compound	space group	system	theory	ionization potential [eV]
MgMo4O10·4H2O	P-1	(101)-oriented surface, from the bulk band edges	ML-r2SCAN+U	5.6
Ag2TiSnS4	I-42m	(101) surface, from the bulk band edges	ML-DFT-r2SCAN	5.6
CsCa(NH2)3	P21/c	(010) surface, from the bulk band edges	ML-DFT-r2SCAN	3.6
LiSH·H2O	C2/m	(110) surface, from the bulk band edges	ML-DFT-HSE06	6.7